A fitted model's guesses for real and hypothetical materials:

With ML-r²SCAN+U+rVV10, we obtain for LiTl2MnCl6 [P-1] an effective hole mass of 2.2 mₑ.

Calculations on BiSiO$_{4}$ [No. 2] with ML-r2SCAN yield an effective hole mass of 4 mₑ.

Calculations on Cs$_{3}$Mn$_{2}$Br$_{2}$Cl$_{5}$ [No. 139] with ML-r²SCAN+U+rVV10 yield an effective hole mass of 5 mₑ.

Calculations on NH4(HF)4F [I41/a] with ML-r²SCAN+rVV10 yield an effective hole mass of 18 mₑ.

With ML-r²SCAN+rVV10, we obtain for PoTe$_{12}$Rh$_{2}$Br$_{9}$ [No. 9] an effective hole mass of 4 mₑ.

Calculations on Zn3GaPSe3S4 [P-1] with ML-r²SCAN+rVV10 yield an effective hole mass of 1.1 mₑ.

With ML-r²SCAN+U, we obtain for NiTeO$_{2}$ [No. 1] an effective hole mass of 2.3 mₑ.

Calculations on Tl$_{3}$OBr [No. 194] with ML-r²SCAN+rVV10 yield an effective hole mass of 0.5 mₑ.

Calculations on Nd2Hf3O8Cl2 [Pbcn] with ML-r2SCAN yield an effective hole mass of 4 mₑ.

Calculations on K$_{4}$Zn$_{3}$CuClF$_{17}$ [No. 139] with ML-r2SCAN yield an effective hole mass of 2.8 mₑ.

Calculations on CdZn$_{2}$Be$_{2}$S$_{5}$ [No. 1] with ML-r²SCAN+rVV10 yield an effective hole mass of 1.0 mₑ.

Calculations on BaSnWO₆ [P3̄1c, no. 163] with ML-r2SCAN yield an effective hole mass of 3.0 mₑ.

With ML-r2SCAN, we obtain for CuScZrS$_{4}$ [No. 74] an effective hole mass of 0.6 mₑ.

With ML-r2SCAN, we obtain for KMg2ScSe2S2 [P-3m1] an effective hole mass of 0.8 mₑ.

Calculations on Ag$_{18}$PdN$_{6}$Se$_{5}$O$_{18}$ [No. 1] with ML-r2SCAN yield an effective hole mass of 4 mₑ.

With ML-r²SCAN+rVV10, we obtain for SrBi$_{2}$Se$_{4}$ [No. 148] an effective hole mass of 1.2 mₑ.

With ML-r²SCAN+rVV10, we obtain for H$_{22}$C$_{29}$S$_{3}$N$_{12}$O$_{4}$ [No. 13] an effective hole mass of 6 mₑ.

Calculations on C$_{13}$H$_{13}$O$_{5}$GeW [No. 2] with ML-r²SCAN+rVV10 yield an effective hole mass of 15 mₑ.

With ML-r²SCAN+rVV10, we obtain for N$_{12}$H$_{18}$ [No. 148] an effective hole mass of 5 mₑ.

Calculations on BaLu$_{2}$Te$_{2}$Se$_{2}$ [No. 62] with ML-r²SCAN+rVV10 yield an effective hole mass of 0.5 mₑ.

Calculations on K2PbCeSe4 [P2/m] with ML-r²SCAN+rVV10 yield an effective hole mass of 1.1 mₑ.

Calculations on CsGaSbH [No. 156] with ML-r²SCAN+rVV10 yield an effective hole mass of 0.4 mₑ.

Calculations on Li2Ba2HfS5 [C2/m] with ML-r²SCAN+rVV10 yield an effective hole mass of 1.0 mₑ.

Calculations on Cl$_{2}$Ni(SO$_{4}$)$_{2}$·6H$_{2}$O [No. 14] with ML-r²SCAN+U yield an effective hole mass of 12 mₑ.